| Crystal | Symmetry | Functional | Refractive index at long wavelengths |
|---|---|---|---|
| calcium copper fluoride CaCuF4 | I4/mcm, No. 140 | ML-r2SCAN shifted to the HSE06 gap | 1.49 |
| Gd2O11Te4 | C2/c, No. 15 | ML-r2SCAN shifted to the HSE06 gap | 2.1 |
| CsF12HfNaU | I-4, No. 82 | ML-r2SCAN shifted to the HSE06 gap | 1.56 |
| strontium hafnium titanium oxide Sr4HfTiO8 | P4/mbm, No. 127 | ML-r2SCAN shifted to the HSE06 gap | 2.0 |
| silver tantalum niobium selenide Ag6TaNbSe8 | F-43m, No. 216 | ML-r2SCAN shifted to the HSE06 gap | 2.4 |
| Li4Mn3O16P4V | Pm, No. 6 | ML-r2SCAN+U shifted to the HSE06 gap | 1.7 |
| Bi2MgTiO6 (bismuth magnesium titanate) | I4mm, No. 107 | ML-r2SCAN shifted to the HSE06 gap+SOC | 2.4 |
| double perovskite La2NiO6Ru | - | ML-r2SCAN+U shifted to the HSE06 gap | 2.4 |
| C16H15BrAs2OS2 | P-1, No. 2 | ML-r2SCAN+rVV10 shifted to the HSE06 gap | 2.0 |
| sodium barium phosphide NaBaP | P-62m, No. 189 | ML-r2SCAN shifted to the HSE06 gap | 2.7 |
| bismuth indium sulfide BiInS | C2/m, No. 12 | ML-r2SCAN shifted to the HSE06 gap+SOC | 3.4 |
| lithium copper gallium fluoride Li2CuGaF6 | Pnnm, No. 58 | ML-r2SCAN shifted to the HSE06 gap | 1.50 |